We used a machine-learned model to estimate what the named method would give for every value below; these are not calculations or measurements. Some random noise has been added.

Question: For an interstitial carbon atom located at the Si(100)/EuSi₂ boundary (remark: an idealized interface), what is the dopant segregation energy (best interface site relative to the semiconductor interior, negative if the interface is preferred) in ML-estimated DFT-r2SCAN? Answer: -3.5 eV.
ML-estimated DFT-r2SCAN predicts the bulk-to-interface segregation energy for interstitial niobium placed at the Cr₃Si-on-Si(100) interface (remark: an idealized interface) to be -2.5 eV.
The ML-estimated DFT-r2SCAN solute segregation energy (energy with the dopant at its preferred interface site less that with it in the semiconductor) for one zinc atom in place of a host Si atom at the Y₃Si₅ (AlB2 type with ordered vacancies)/SiGe(110) interface (remark: an idealized interface) is -0.79 eV.
For the zinc interstitial at the boundary between Ge(100) and a film of La (fcc) (remark: an idealized interface), we find the ML-estimated DFT-r2SCAN segregation energy (best interface site versus semiconductor bulk, negative values favour pile-up) to be -2.9 eV.
